Surrogate-model predictions (not first-principles results).

We ran ML-r2SCAN with HSE06's shift on amorphous Zn0.33Ta0.28Hf0.24Si0.15Ox (remark: a learned potential made the glass; this method failed a lab check) and found that its predicted Tauc band gap is 4.94 eV.